Estimated by a model fitted to DFT

* Li (110) bonded to MoB2 (10−14): surrogate r²SCAN+rVV10 (remark: this method has passed no lab check, and failed one on pairs that react) work of separation 2.5 J/m²
* HfSiO4 (101) (I4_1/amd) on BaCO3 (101) (Pnma): surrogate r²SCAN+rVV10 work of separation 1.4 J/m²
* Ni (111) bonded to Sr-terminated SrZrO3 (010): surrogate r²SCAN+rVV10 (remark: this method failed a lab check: a work of adhesion's change between two substrates) work of separation 1.3 J/m²
* CaH2 (011) (Pnma) on YScO3 (001) (Pnma): surrogate r²SCAN+rVV10 work of separation 2 J/m²
* Gd2BiO2 (001) (I4/mmm) on ZrTe (11-20) (P-6m2): surrogate r²SCAN+rVV10 work of separation 1.8 J/m²
* SiTe2 (10-10) (P-3m1) on MgSc2S4 (110) (Fd-3m): surrogate r²SCAN+rVV10 (remark: this method failed a lab check: work of separation) work of separation 0.4 J/m²
* Zn (0001) bonded to MgF2 (110): surrogate r²SCAN+rVV10 (remark: this method failed a lab check: a work of adhesion's change between two substrates) work of separation 0.3 J/m²
* Im-3m Li(111) on Pm-3m YPt3(110): surrogate r²SCAN+rVV10 work of separation 3.6 J/m²
* Ir (111) bonded to N-terminated ε-TaN-structured TaN (11−21): surrogate r²SCAN+rVV10 (remark: this method has passed no lab check, and failed one on pairs that react) work of separation 3.2 J/m²
* YAg (100) (Pm-3m) on InSe (0001) (R3m): surrogate r²SCAN+rVV10 (remark: this method failed a lab check: work of separation) work of separation 2.5 J/m²
* Cu3Au(111) on Zr-ended CaZrO3(010) (orthorhombic perovskite structure): surrogate r²SCAN+rVV10 (remark: this method failed a lab check: a work of adhesion's change between two substrates) work of separation 1.2 J/m²
* Pt2Si3 (0001) (P6_3/mmc) on Ag (100) (Fm-3m): surrogate r²SCAN+rVV10 work of separation 1.9 J/m²
* PtSb (10-10) (P6_3/mmc) on Ba2ZnN2 (001) (I4/mmm): surrogate r²SCAN+rVV10 (remark: this method failed a lab check: work of separation) work of separation 1.2 J/m²
* Sc3InN (110) (Pm-3m) on TmAu (111) (Pm-3m): surrogate r²SCAN+rVV10 work of separation 2.5 J/m²
* Fm-3m RbCl(100) on P63/m LaBr3(11-20): surrogate r²SCAN+rVV10 work of separation 0.2 J/m²
* WC (10-11) (P-6m2) on Cu3Sn (001) (Pmmn): surrogate r²SCAN+rVV10 work of separation 2.9 J/m²
* AgAlSe2 (101) (I-42d) on C (110) (Fd-3m): surrogate r²SCAN+rVV10 work of separation 1.4 J/m²
* P63/mmc Be(0001) on F-43m GaP(110): surrogate r²SCAN+rVV10 (remark: this method failed a lab check: work of separation) work of separation 1.3 J/m²
* I-42m Cu2CdGeTe4(001) on F-43m ZnTe(100): surrogate r²SCAN+rVV10 work of separation 0.7 J/m²
* Al (111) bonded to PtCoO2 (11−20): surrogate r²SCAN+rVV10 (remark: this method has passed no lab check, and failed one on pairs that react) work of separation 3.3 J/m²
* Ru (0001) (P6_3/mmc) on CoPt (001) (P4/mmm): surrogate r²SCAN+rVV10 work of separation 4.9 J/m²
* Nb4O5 (100) (P4_2/nmc) on LiZnN (110) (F-43m): surrogate r²SCAN+rVV10 (remark: this method failed a lab check: work of separation) work of separation 3.7 J/m²
* Lu (10-10) (P6_3/mmc) on CaO (100) (Fm-3m): surrogate r²SCAN+rVV10 (remark: this method failed a lab check: work of separation) work of separation 1.5 J/m²
* Fm-3m NaF(100) on F-43m NdPdBi(100): surrogate r²SCAN+rVV10 work of separation 0.5 J/m²
* Sb2Te (0001) (P-3m1) on ZnS (111)A (F-43m): surrogate r²SCAN+rVV10 (remark: this method failed a lab check: work of separation) work of separation 0.4 J/m²
* NbAs (001) (I4_1md) on BiOF (001) (P4/nmm): surrogate r²SCAN+rVV10 (remark: this method failed a lab check: work of separation) work of separation 1.6 J/m²
* LaNi2 (110) (Fd-3m) on KF (100) (Fm-3m): surrogate r²SCAN+rVV10 (remark: this method failed a lab check: work of separation) work of separation 0.5 J/m²
* RuB2 (100) (Pmmn) on Bi2O2S (021) (Pnnm): surrogate r²SCAN+rVV10 (remark: this method failed a lab check: work of separation) work of separation 1.5 J/m²
* Tc (0001) (P6_3/mmc) on HfMo2 (100) (Fd-3m): surrogate r²SCAN+rVV10 work of separation 4.9 J/m²
* K(110) on MgB-ended MgB2(10−14) (aluminium diboride structure): surrogate r²SCAN+rVV10 (remark: this method has passed no lab check, and failed one on pairs that react) work of separation 0.9 J/m²
* MoP (10-11) (P-6m2) on TaSi2 (0001) (P6_422): surrogate r²SCAN+rVV10 work of separation 4.3 J/m²
* Ir (110) (Fm-3m) on Re (0001) (P6_3/mmc): surrogate r²SCAN+rVV10 work of separation 5.6 J/m²